Calculated results with some random noise added

approximate HSE predicts that a V(O)-Ge(Si) pair in α-quartz SiO2 (P3_221) (remark: Ge_Si–v_O(+2) may not be converged) has a transition level above valence band (+2/0) of 1.8 eV.
approximate HSE gives a V(N)-V(B) pair in cubic BN a transition level above valence band (+1/0) of 1.27 eV.
approximate HSE gives an Y(Zr)-C(O) pair in monoclinic ZrO2 (P2_1/c) (remark: C_O–Y_Zr(+5) may not be converged) a transition level above valence band (+5/+3) of 2.5 eV.
approximate HSE gives a Ta(Hf)-La(Zr) pair in ordered Hf0.5Zr0.5O2 (Pc) (modeled as an ordered alloy) a transition level above valence band (+1/0) of 0.52 eV.
approximate r²SCAN gives Br diffusing interstitially in zircon-type HfSiO4 (I4_1/amd) (q=+1) a migration barrier (along [0 0 1]) of 0.36 eV.
approximate HSE gives C on Si's site next to interstitial N in 4H-SiC (P63mc) (remark: C_Si–N_i(0) can rearrange into a lower defect; C_Si–N_i(-1) can rearrange into a lower defect; C_Si–N_i can rearrange into a lower defect) a transition level above valence band (0/-1) of 1.79 eV.
approximate HSE gives a N(i)-N(i) pair in wurtzite AlN (P6_3mc) a binding energy (positive if they attract) (Fermi level at mid-gap) of 2 eV.
approximate HSE gives an Y(Al)-Hf(Al) pair in α-Al2O3 (R-3c) (remark: some electrons of Hf_Al–Y_Al(-2) may be the host's own; some electrons of Hf_Al–Y_Al(-3) may be the host's own) a transition level above valence band (-2/-3) of 7.95 eV.
approximate HSE predicts that a Zr(Hf)-La(Hf) pair in o-HfO2 (Pca2_1) (remark: the host may rearrange around La_Hf–Zr_Hf(+1)) has a transition level above valence band (+1/0) of 0.45 eV.
approximate HSE predicts that a V(La)-Ge(La) pair in hexagonal La2O3 (P-3m1) (remark: the host may rearrange around Ge_La–v_La(0); Ge_La–v_La can rearrange into a lower defect; the host may rearrange around v_La(-1)) has a binding energy (positive if they attract) (Ge_La(+1) + v_La(-1) → Ge_La–v_La(0)) of 0.04 eV.
approximate HSE predicts that a Ga(Si)-Al(Si) pair in diamond cubic Si has a binding energy (positive if they attract) (Fermi level at mid-gap) of -0.27 eV.
approximate HSE predicts that a V(As)-C(As) pair in cubic BAs (F-43m) (remark: C_As–v_As(0) can rearrange into a lower defect; C_As–v_As(-1) can rearrange into a lower defect) has a transition level above valence band (0/-1) of 1.28 eV.
approximate HSE predicts that O on P's site next to a vacancy of P in zinc-blende InP (F-43m) (remark: the host may rearrange around O_P–v_P(+2)) has a binding energy (positive if they attract) (Fermi level at mid-gap) of 0.58 eV.
approximate HSE predicts that a S(O)-S(O) pair in β-Ga2O3 (C2/m) has a binding energy (positive if they attract) (between neutral defects) of -0.38 eV.
approximate HSE gives a V(W)-C(S) pair in 2H-WS2 (P6_3/mmc) a transition level below conduction band (-1/-2) of 0.02 eV.
approximate r²SCAN gives diffusion of the Cu(Cd)-V(Cd) complex in zincblende CdTe (F-43m) (q=-2, unpaired electrons: 1) a migration barrier (in all three dimensions) of 0.83 eV.
approximate HSE predicts that a Si(Y)-Al(Y) pair in cubic Y2O3 has a transition level above valence band (+1/-1) of 4.42 eV.
approximate HSE predicts that a H(i)-Mg(Ti) pair in anatase TiO2 has a binding energy (positive if they attract) (Mg_Ti(-2) + H_i(+1) → Mg_Ti–H_i(-1)) of 0.68 eV.
approximate HSE gives a Zn(In)-Ge(In) pair in cubic In2O3 a binding energy (positive if they attract) (Ge_In(+1) + Zn_In(-1) → Ge_In–Zn_In(0)) of 0.36 eV.
approximate HSE predicts that V(Ge) in rutile GeO2 (P4_2/mnm) (remark: v_Ge(0) can rearrange into a lower defect; the host may rearrange around v_Ge(0); the host may rearrange around v_Ge(-1); v_Ge can rearrange into a lower defect) has a transition level above valence band (0/-1) of 2.09 eV.
approximate HSE gives F migration by the interstitial mechanism in GaN (P63mc) (wurtzite, charge -1) a migration barrier (along [0 0 1]) of 1.45 eV.
approximate r²SCAN gives Sb migration by the interstitial mechanism in ZnTe (F-43m) (zinc-blende, charge -1) (remark: The final single points moved r2SCAN's barrier by +0.14 eV, so it depends on the k-points, or on which electronic state a run finds) a migration barrier (in all three dimensions) of 0.58 eV.
approximate r²SCAN predicts that Hf migration by the interstitial mechanism in SnO (P4/nmm) (tetragonal, charge +2) (remark: r2SCAN's barrier changed by +0.37 eV from the smaller supercell to the larger, so it may not be converged in the cell's size; In r2SCAN a form with the displaced host atom further from the guest, or the host further rearranged, lies up to 0.5 eV below the lowest compact form) has a migration barrier (within the (0 0 1) plane) of 2.54 eV.
approximate r²SCAN predicts that diffusion of the Sb(As)-V(As) complex in ordered zincblende In0.5Ga0.5As (P-4m2) (q=+1) has a migration barrier (in all three dimensions) of 2.75 eV.
approximate HSE gives Li on Zn's site next to N on O's site in wurtzite ZnO (P63mc) (remark: the host may rearrange around Li_Zn–N_O(+2); Li_Zn probably holds its hole too weakly here; the host may rearrange around N_O(+3)) a binding energy (positive if they attract) (Li_Zn(-1) + N_O(+3) → Li_Zn–N_O(+2)) of 2.26 eV.
approximate HSE gives an O(N)-N(O) pair in sinoite (Si2N2O) a binding energy (positive if they attract) (N_O(0) + O_N(+1) → N_O–O_N(+1)) of 0.18 eV.
approximate HSE gives a V(In)-N(O) pair in ZnGaInO4 (P2/m) (modeled as an ordered alloy) (remark: N_O–v_In(+2) may not be converged) a binding energy (positive if they attract) (Fermi level at mid-gap) of 4.27 eV.
approximate HSE gives C diffusing interstitially in β-Si3N4 (P6_3/m) (q=-2) a migration barrier (along [0 0 1]) of 2.28 eV.